1. monoclinic Pt1 Se2 Tb4 Te1 (space group P2/m, #10): ML-r2SCAN ρλ product along the best axis 23 ×10⁻¹⁶ Ω m²
2. hexagonal Bi1 Hf2 P1 (space group P6₃/mmc, #194): ML-r2SCAN ρλ product along the best axis 38 ×10⁻¹⁶ Ω m²
3. CrCo6Pt2 (space group C2/m): ML-r2SCAN ρλ product along the best axis 9 ×10⁻¹⁶ Ω m²
4. tetragonal Li2 Sb1 Si1 (space group I4/mmm, #139): ML-r2SCAN ρλ product along the best axis 13 ×10⁻¹⁶ Ω m²
5. La2Pd4Sn3Ge (space group P-4m2): ML-r2SCAN ρλ product along the best axis 11 ×10⁻¹⁶ Ω m²
6. orthorhombic P1 Ru2 Ta1 (space group Cmcm, #63): ML-r2SCAN ρλ product along the best axis 14 ×10⁻¹⁶ Ω m²
7. Hf2CuY16 (space group R3m): ML-r2SCAN ρλ product along the best axis 38 ×10⁻¹⁶ Ω m²
8. rhombohedral B1 Ba2 In1 Pd6 (space group R3̄m, #166): ML-r2SCAN ρλ product along the best axis 21 ×10⁻¹⁶ Ω m²
9. Dy2Mg3Ti2Cu10Ag2 (space group Cmcm): ML-r2SCAN ρλ product along the best axis 13 ×10⁻¹⁶ Ω m²
10. monoclinic C1 Ga1 Ti2 (space group P2₁/c, #14): ML-r2SCAN ρλ product along the best axis 12 ×10⁻¹⁶ Ω m²
11. orthorhombic Co3 Cu3 La4 P1 S10 (space group Cmme, #67): ML-r2SCAN ρλ product along the best axis 55 ×10⁻¹⁶ Ω m²
12. tetragonal Mo2 Nb1 V1 W4 (space group P4̄m2, #115): ML-r2SCAN ρλ product along the best axis 9 ×10⁻¹⁶ Ω m²